{"formula": "Cs2HfI4Br2", "sg": "Imm2", "xc": "ML-r2SCAN+rVV10", "spin-orbit-corrected cohesive energy E_coh [eV per atom]": 3.27}
{"formula": "zirconium nitride bromide", "sg": "Pmmn", "xc": "ML-r2SCAN+rVV10", "TD derived from the average phonon frequency [K]": 547}
{"formula": "Ti10Mn3GaCuRh", "sg": "Pmmm", "xc": "ML-DFT-r2SCAN", "imaginary part of the interband dielectric function at 0.5 eV": 70}
{"formula": "HfMg10FePt12", "sg": "Aem2", "xc": "ML-DFT-r2SCAN", "absorptive part ε2 of the complex permittivity for 633 nm light": 19.5}
{"formula": "V2Fe2C3", "sg": "C2/m", "xc": "ML-DFT-r2SCAN", "spontaneous magnetization [T]": 0.003}
{"formula": "La16Y2Cu5Ge9", "sg": "R-3", "xc": "ML-DFT-r2SCAN", "reflectance at the dip [%]": 45.3}
{"formula": "Ni2AlSi", "sg": "P4/mmm", "xc": "ML-DFT-r2SCAN", "N(EF) [per eV per atom]": 0.284}
{"formula": "CaLa2SnCo", "sg": "P4/mmm", "xc": "ML-DFT-r2SCAN", "imaginary part of the interband dielectric function at 0.5 eV": 29.2}
{"formula": "K3Cu27NiPb2", "sg": "P42/mnm", "xc": "ML-DFT-r2SCAN", "longitudinal acoustic velocity [km s⁻¹]": 3.71}
{"formula": "Ba8Ca2Mg5Au", "sg": "P3", "xc": "ML-DFT-r2SCAN", "elastic stiffness constant C44 [GPa]": 8.2}
{"formula": "Sr3Si3Ag2Ge2Pd12", "sg": "Im-3", "xc": "ML-DFT-r2SCAN", "shear wave velocity [km s⁻¹]": 2.06}
{"formula": "C22H20Br2O3", "sg": "P1", "xc": "ML-r2SCAN+rVV10 shifted to the HSE06 gap", "birefringence Δn at long wavelengths": 0.212}
{"formula": "CuZrO2", "sg": "R-3m", "case": "native Cu interstitial, growth conditions most conducive to defect formation", "xc": "ML-r2SCAN with HSE06 band edges", "remark": "further charges may be stable", "formation energy at the VBM for charge state +1 [eV]": 0.62}
{"formula": "SrCaSb4O12", "sg": "P-1", "xc": "ML-r2SCAN shifted to the HSE06 gap", "refractive index at 589 nm for light polarized along c": 1.89}
{"formula": "strontium hexafluoroaurate", "sg": "P-4m2", "case": "(0 0 1) facet", "xc": "ML-r2SCAN+rVV10", "estimated band gap at the surface [eV]": 2.15}
{"formula": "ScIr2Sb", "sg": "I41/amd", "xc": "ML-DFT-r2SCAN", "universal anisotropy index A^U": 0.49}